Machine-learning estimates, not calculations

Crystal & Functional & Remark & Work of separation per unit area [J/m²] \\
\hline
Nb$_{3}$Pt(100) on top of Sb$_{2}$S$_{3}$(100) & ML-r2SCAN+rVV10 & this method failed a lab check: work of separation & 2.86 \\
bcc W(100) on top of CaMg$_{2}$N$_{2}$(0001) & ML-r2SCAN+rVV10 & this method failed a lab check: work of separation & 2.28 \\
La$_{4}$O$_{4}$Se$_{3}$(100) on top of TiO$_{2}$(100) (P4$_{2}$/mnm) & ML-r2SCAN+rVV10 & - & 0.38 \\
Fm-3m NbC(100) on Cmcm TiSi2(021) & ML-r2SCAN+rVV10 & - & 1.73 \\
Nb$_{3}$Te(100) on top of La$_{2}$Sn$_{2}$O$_{7}$(100) & ML-r2SCAN+rVV10 & this method failed a lab check: work of separation & 3.45 \\
Fm-3m ZrN(100) on Pnma IrSi(101) & ML-r2SCAN+rVV10 & - & 2.53 \\
MoSe$_{2}$(0001) on top of Si$_{2}$N$_{2}$O(100) & ML-r2SCAN+rVV10 & - & 0.39 \\
BiPO$_{4}$(0001) on top of NaYS$_{2}$(0001) & ML-r2SCAN+rVV10 & - & 0.94 \\